Task: estimate the ML-DFT-r2SCAN result for SrGe3Pb in R3m.
Answer: lowest bulk plasmon energy 13.0 eV